Task: estimate the ML-r2SCAN result for Cl in the Al matrix (T = 900 K).
Answer: Gibbs energy of GB segregation -1.38 eV

Q: What does ML-r2SCAN give for Pt in the W matrix (T = 900 K)?
A: The Gibbs energy of GB segregation is -1.70 eV.

Task: estimate the ML-r2SCAN result for Zn in the Pd matrix (T = 750 K).
Answer: Gibbs energy of GB segregation -0.11 eV

Q: What does ML-r2SCAN give for H in the Ta matrix (T = 600 K)?
A: The Gibbs energy of GB segregation is -0.61 eV.

Q: What does ML-r2SCAN give for Ta in the Ni matrix (T = 800 K)?
A: The Gibbs energy of GB segregation is -0.50 eV.

Q: What does ML-r2SCAN give for Br in Al at 600 K?
A: The Gibbs energy of GB segregation is -1.63 eV.

Task: estimate the ML-r2SCAN result for Pd in the Al matrix (T = 450 K).
Answer: Gibbs energy of GB segregation -0.39 eV

Q: What does ML-r2SCAN give for Tl in Cu at 900 K?
A: The Gibbs energy of GB segregation is -0.72 eV.